Estimated by a model fitted to DFT

| formula | space group | case | theory | remark | (3-/4-) level relative to the valence band maximum [eV] |
|---|---|---|---|---|---|
| monoclinic HfO2 | P21/c | Re on Hf's site next to Sn on Hf's site | ML-predicted HSE06 | shallow levels aren't counted | 5.53 |